These notes report only estimates from a machine-learned model of what the named methods would give, not calculations or measurements. Some random noise has been added.

Estimated DFT-r2SCAN | an interstitial Nb atom at the buried interface of Sc<sub>5</sub>Si<sub>3</sub>-covered Si(111) (remark: an idealized interface) | minimum segregation energy (interface minus semiconductor interior, at the most favourable site) | -2.21 eV
What does estimated DFT-r2SCAN give for the relaxed separation work of the interface between In(101) and BaF<sub>2</sub>(111) containing 1 ML of Ti (remark: not checked against measurements)? 1.24 J/m^2.
We consider O on Si's site next to interstitial F in zinc-blende SiGe (F-43m, an ordered alloy), for which the estimated DFT-HSE06 binding energy (neutral defects, energy cost of separating the pair) is 1.4 eV.
System: Cl_{P}–Au_{i} in indium phosphide (InP); functional: estimated DFT-HSE06; pairing energy (neutral pair from neutral constituents, isolated defects minus complex): 1.19 eV.
Entry for the P–Nb complex (P_Hf–Nb_i) in ferroelectric orthorhombic hafnia: estimated DFT-HSE06 binding energy (positive if they attract) (between neutral defects) = 3.63 eV.
What does estimated DFT-HSE06 give for the trap binding energy (last interstitial only, all species neutral, positive if trapped) of an extra Pd atom between lattice sites attached to a vacancy decorated with one Se on adjacent substitutional sites in diamond cubic Si (Fd-3m)? 3.8 eV.
For interstitial C next to interstitial S in zinc-blende SiGe (F-43m, an ordered alloy), the binding energy of the complex for neutral defects (isolated defects minus complex) expected from estimated DFT-HSE06 is 2.0 eV.
Estimated r²SCAN+rVV10 predicts the relaxed work of separation for Pd<sub>2</sub>Si(10-11) coated with Mo(110), with 3.5e14 S atoms per square centimetre at the boundary (remark: this method has passed no lab check, and failed one on pairs that react) to be 2.0 J/m^2.
What does estimated DFT-HSE06 give for the binding energy E$_b$ (neutral defects, energy released on pairing) of a defect pair of a Ru-on-Ge substitution and O in an interstitial position in zinc-blende Si$_{0.5}$Ge$_{0.5}$ (long-range-ordered alloy)? 0.06 eV.
We report the estimated DFT-r2SCAN relaxed work of adhesion for the Au(001)/W<sub>2</sub>C(101) interface after the addition of B at 4.7 atoms per nm² (remark: not checked against measurements) as 1.6 J/m^2.
The estimated DFT-HSE06 incremental binding energy (separate cluster and interstitial minus the combined complex, all neutral) for a single Mg2V defect in Si-I with an extra B atom between lattice sites attached is about 3.46 eV.
The table lists the estimated DFT-r2SCAN solute segregation energy (energy with the dopant at its preferred interface site less that with it in the semiconductor) for Sc at an interstitial site at the Si<sub>3</sub>Ge(001) face beneath a layer of amorphous HfO<sub>2</sub> (remark: an idealized interface; a learned potential made the glass) as -3.69 eV.
What does estimated DFT-HSE06 give for the binding energy for neutral pair from neutral constituents (isolated defects minus complex) of the Au–vacancy complex (Au(In)–V(O)) in monoclinic indium gallium zinc oxide (InGaZnO4) (No. 10, an ordered alloy)? about 2.9 eV.
Using estimated DFT-r2SCAN, we find that the minimum segregation energy (interface minus semiconductor interior, at the most favourable site) for one Ga atom in place of a host Si atom at the interface between Zn and Si(111) (remark: an idealized interface) is -0.5 eV.
Note that the estimated DFT-HSE06 interstitial trapping energy for the H_i defect trapped by a vacancy decorated with one Sb on adjacent substitutional sites in diamond-cubic Ge (remark: all defects neutral) is 2.18 eV.
The relaxed film-substrate work of separation that estimated r²SCAN+rVV10 assigns to the Rh(111)/LiF(001) junction incorporating O at an areal density of 8.1 nm^-2 (remark: this method failed a lab check: a work of adhesion's change between two substrates) is 0.3 J/m^2.
The complex binding energy (neutral pair from neutral constituents, isolated defects minus complex) that estimated DFT-HSE06 assigns to Be on Si's site next to La on Si's site in diamond cubic Si (Fd-3m) is 2.1 eV.
For the Se_O–Ag_i center in monoclinic indium gallium zinc oxide (InGaZnO4) (P2/m, compositionally ordered alloy), we find the estimated DFT-HSE06 pair binding energy (energy cost of separating the pair) for neutral defects to be 0.2 eV.
